Compound	Space group	Method	Result
monoclinic Cu5 P1 Pt6	C2/m	ML-r2SCAN	estimated band gap with spin-orbit coupling 0.00 eV
Ni(001) in contact with CaTiO₃(001) (orthorhombic perovskite type)	-	ML-r2SCAN+rVV10	spacing 1.54 Å
Eu4Bi3SbPd3Pt	Pmc21	ML-r2SCAN+rVV10	vibrational free energy (600 K) -249 meV/atom
Ta2Co4Pt2Au	P-6m2	ML-r2SCAN	formation energy with spin-orbit coupling -0.24 eV/atom
cubic Ga1 La1 Ni1	P2₁3	ML-r2SCAN	unscreened plasma energy of free electrons 2.24 eV
monoclinic As1 Ru1 Se1	P2₁/c	ML-r2SCAN	longitudinal sound speed 5.99 km/s
trigonal Ag1 Cl6 Li1 Mo1	P-31c	ML-r2SCAN+U	electron mass (along c) 2.55 m_e
orthorhombic Al6 Ca8 Mg5 Ni3 Sn1	Immm	ML-r2SCAN	Debye temperature 352 K
triclinic C₂₄H₂₆Cl₂Ga₂	P-1	ML-r2SCAN+rVV10	electron density of states mass 5.1 m_e
trigonal F6 Fe1 Li1 Pd1	P-31c	ML-r2SCAN	density 4.44 g/cm³
monoclinic Ca2 F2 O1	C2/m	ML-r2SCAN+rVV10	hole density of states mass 9.7 m_e
Sn2GePb12Se15	R-3m	ML-r2SCAN shifted to the HSE06 gap + spin-orbit coupling	refractive index at 589 nm (across c) 5.09